Machine-learning estimates, not calculations

## cassiterite (SnO2), F on O's site next to interstitial Cr
ML-HSE06 results
pair binding energy for a Fermi level at the valence band's top: -1.07 eV

## silicon, Fe_i-O_i pair
ML-estimated HSE06 results
equilibrium binding energy at mid-gap: 0.44 eV